YxBi1−xScO3 (x = 0.5)/AgSbO3 heterostructure, pseudomorphic on SrTiO3(001) / an ML model of a dielectric-dependent hybrid + spin-orbit coupling (remark: this method failed a lab check) / conduction band offset ΔE_c (positive if lower in the first layer) -3.39 eV
monoclinic Te3Ga2As4 in C2/c, vacancy on the As sublattice (V_As) / ML-r2SCAN with HSE06 band edges (remark: further charges may be stable) / (+1/0) CTL above the VBM 0.14 eV
polar orthorhombic zirconium oxide, interstitial H atom (H_i), under the most favorable growth conditions for the defect / ML-r2SCAN with HSE06 band edges (remark: further charges may be stable) / defect formation energy E^f for a mid-gap Fermi level 0.98 eV
Be4SiC3 in I-4m2 / ML-r²SCAN / bulk elastic modulus 210 GPa